Compound & Functional & Remark & Result \\
\hline
Ba0.5Ca0.5ZrO3–LaAl0.5Y0.5O3 heterointerface, (001) orientation, at the in-plane lattice constant of La0.5Bi0.5In0.5Y0.5O3 & an ML model of a dielectric-dependent hybrid + spin-orbit coupling & this method failed a lab check & barrier height for holes going from Ba0.5Ca0.5ZrO3 to LaAl0.5Y0.5O3 -0.47 eV \\
LaLuO3–AgNbO3 heterointerface, (001) orientation, at the in-plane lattice constant of BiScO3 & an ML model of a dielectric-dependent hybrid + spin-orbit coupling & this method failed a lab check & barrier height for holes going from LaLuO3 to AgNbO3 -0.41 eV \\